compound	symmetry	system	theory	remark	result
Hf3Ru2	I4/mmm	(112) surface	ML-r2SCAN meta-GGA	-	γ_surf 2.42 J/m²
Pb2As2O5	P2_1/c	-	ML-HSE06 hybrid DFT	-	estimated E_gap 3.78 eV
aluminum strontium silicon oxide glass (Al0.78Sr0.17Si0.05O1.44)	-	-	ML-r2SCAN meta-GGA	a learned potential made the glass	formation energy E_f -3.17 eV/atom
Pt2CoTe6	Cmc2_1	-	ML-r²SCAN+rVV10	-	ħω_p 2.64 eV